Estimates, from a fitted model

Table. ML-estimated shear modulus G [gigapascals].
NaCaLuSF4: 38.7
tin oxide (Sn5O2): 18.5
cesium sodium zinc chloride (Cs3NaZnCl6): 8.0
SiC1.017B0.0138Ni0.0012: 181
PO2: 18.0
barium yttrium nickel oxide (Ba2YNi3O7): 60
intermetallic TiVFe: 65
LiZnF3: 38.7
ZrCu2: 43.6
I2O7: 23.7
CaH4SeO6: 16.9
dysprosium strontium iron oxide (Dy2SrFe2O7): 75
monoclinic cobalt hydride (CoH3) (C2/c): 63
Sc2TaNO8: 49.3
KGe3Br7: 7.1
Cr3O2: 84